| compound | space group | theory | result |
|---|---|---|---|
| ScGeO₅B | No. 2 | ML-DFT (r2SCAN) | high-frequency dielectric constant ε_∞ (r2SCAN) 3.69 |
| LiPb3SSe4Br3 | P63 | ML-DFT (r2SCAN) | high-frequency dielectric constant ε_∞ (r2SCAN) 6.84 |
| NaSn2F5 | P42/nbc | ML-r2SCAN and PBEsol+U | high-frequency dielectric constant 3.08 |
| Bi₂V₃P₆O₂₄ | No. 1 | ML-hybrid DFT (HSE06) | high-frequency dielectric constant 3.77 |